Estimated by a model fitted to DFT

monoclinic HfO2 [P21/c], Re on Hf's site next to interstitial vanadium (V, which isn't a vacancy) by ML-estimated HSE06 (remark: shallow levels aren't counted) => (4+/3+) level relative to the valence band maximum 2.2 eV
corundum (Al₂O₃), hafnium at the aluminum position complexed with cobalt in an interstitial position (Hf_Al–Coᵢ) by surrogate HSE06 (remark: shallow levels aren't counted) => (3+/2+) level relative to the valence band maximum 2.68 eV
hexagonal BN, hydrogen in an interstitial position complexed with manganese in an interstitial position (Hᵢ–Mnᵢ) by surrogate HSE06 (remark: shallow levels aren't counted) => (1+/0) level relative to the valence band maximum 3.34 eV
alpha-quartz SiO2 [P3221], Br on O's site next to Zr on Si's site by ML-predicted HSE06 (remark: shallow levels aren't counted) => (1+/1-) level relative to the valence band maximum 5.55 eV
wurtzite GaN, arsenic at the gallium position complexed with calcium at the gallium position (AsGa–CaGa) by estimated HSE06 (remark: shallow levels aren't counted) => (1+/1-) level relative to the valence band maximum 2.94 eV
monoclinic ZrO₂, strontium at the zirconium position complexed with a zirconium vacancy (SrZr–VZr) by ML-estimated HSE06 (remark: shallow levels aren't counted) => (2-/4-) level relative to the valence band maximum 2.2 eV
3C-SiC [F-43m], aluminum at the carbon position complexed with aluminum at the silicon position (AlC–AlSi) by estimated HSE06 (remark: shallow levels aren't counted) => (1+/0) level relative to the valence band maximum 0.88 eV